Machine-learning estimates, not calculations

* Mo(110) deposited on Bi2SiO5(110): ML-estimated r²SCAN+rVV10 (remark: this method failed a lab check: work of separation) separation work 2.2 J/m^2
* CuAu(101)/wolframite-type MgWO4(−111) interface: ML-estimated r²SCAN+rVV10 (remark: this method failed a lab check: a work of adhesion's change between two substrates) ideal work of separation (W_sep) 0.6 J/m^2
* PtF4(010) deposited on rhombohedral InSe(0001): ML-estimated r²SCAN+rVV10 separation work 0.4 J/m^2
* CoPt(001) deposited on SrO(100): ML-estimated r²SCAN+rVV10 (remark: this method failed a lab check: work of separation) separation work 0.8 J/m^2